# Output of a DFT surrogate for known or invented materials (not simulated directly)

We ran ML-r2SCAN on K2NaGaF6 [Fm-3m] and found that its slope of Eg versus pressure is 110 meV/GPa.